Calculated results with some random noise added

approximate HSE06 run on monoclinic HfO2, Sr-vacancy pair (Sr_Hf–V_O) finished: ε(-2/-1) − E_v = 5.45 eV
approximate HSE06 run on alpha-quartz SiO2, As-vacancy pair (As_Si–V_Si) finished: binding energy for As_Si⁺¹ + V_Si⁻¹ -> (As_Si-V_Si)⁰ (energy released on pairing) = 2.34 eV
approximate HSE06 run on 4H-SiC in P63mc, F on C's site next to vanadium (V, which isn't a vacancy) on Si's site finished: binding energy for F_C⁺¹ + vanadium_Si⁺¹ -> (F_C-vanadium_Si)⁺² (energy released on pairing) = 1.58 eV
approximate HSE06 run on α-Al2O3 in R-3c, N on O's site next to a vacancy of Al (remark: N_O–v_Al can rearrange into a lower defect; v_Al can rearrange into a lower defect) finished: binding energy for N_O⁰ + V_Al⁰ -> (N_O-V_Al)⁰ (energy released on pairing) = 3.56 eV
approximate HSE06 run on h-BN, Mg-O pair (Mg_B–O_N) finished: binding energy for Mg_B⁻¹ + O_N⁰ -> (Mg_B-O_N)⁻¹ (energy released on pairing) = 2.82 eV
approximate r²SCAN run on hexagonal gallium nitride GaN in P6_3mc, Ti_i migration, wurtzite, q=+2, unpaired electrons: 2 (remark: If the spin changes on the way, to 0 unpaired electrons, the barrier in r2SCAN could be as low as 1.26 eV; If the spin changes on the way, to 0 unpaired electrons, the barrier in HSE06 could be as low as 1.52 eV) finished: E_mig within the (0 0 1) plane = 1.93 eV